Formula & Space group & Case & Theory & Remark & Result \\
\hline
Mg6SrBr14(21-31) surface & No. 148 & - & ML-r2SCAN & - & surface energy 0.22 J m-2 \\
amorphous Zn43Si30Ca27 oxide & - & - & ML-r2SCAN & a learned potential made the glass & static k value 10.0 \\
Rb4Na4Ir3Pt3O16 & P21/c & - & ML-PBEsol+U & - & static relative permittivity 12.1 \\
MnC2H3PO6·2H2O & P21/c & (11-2) surface & ML-r2SCAN & - & valence band maximum below the vacuum level 5.29 eV \\
InP0.625As0.375–Cd0.8125Hg0.1875S heterointerface grown on InP(001) & - & - & ML-HSE06+SOC & this method failed a lab check & conduction band discontinuity ΔEc (positive if higher in Hg0.1875Cd0.8125S) -0.21 eV \\
Hf on O-terminated diamond(110) & - & - & ML-r2SCAN & - & interface energy E_int -4.92 J m-2 \\
BAu2VSe4 & No. 31 & - & ML-HSE06 & - & estimated energy band gap 0.76 eV \\
Li2VCoH6 & No. 225 & - & ML-r2SCAN+rVV10 & - & formation energy -0.26 eV atom⁻¹ \\
Hf3Zr9TiCuN18 & P21/m & - & ML-r2SCAN, quasi-harmonic to first order & - & direction-averaged linear expansion coefficient αL(300 K) computed with the r2SCAN functional 8.0 ppm/°C \\
Rb2Na8Ti3O11 & No. 33 & - & ML-r2SCAN & - & valence-band hole effective mass 17.8 m₀ \\
Ag7As28Ir7Pd8 & P2/m & - & ML-r2SCAN & - & electrical resistivity at 300 K 56 μΩ-cm \\
a-Ba0.5Nb0.5O1.07N0.46 & - & - & ML-r2SCAN with HSE06's shift & a learned potential made the glass; this method failed a lab check & estimated Tauc optical gap 3.63 eV \\
Ni3VO4(AsO4) & C2/m & - & ML-HSE06 & - & estimated energy band gap 3.95 eV \\
Ac2Bi6Te3Se9 & Cm & (010) surface & ML-r2SCAN+rVV10 & - & surface energy 0.64 J m-2 \\
a-SiO2–La2O3–TiO2 (73.2 mol% SiO2, 22 mol% La2O3, 4.9 mol% TiO2) & - & - & ML-r2SCAN+rVV10 & a learned potential made the glass & E 72 GPa \\
Ag2SnSiS4 & Pmn21 & Ag vacancy & ML-r2SCAN with HSE06 band edges & further charges may be stable & acceptor ionization energy (-1/0) 0.07 eV \\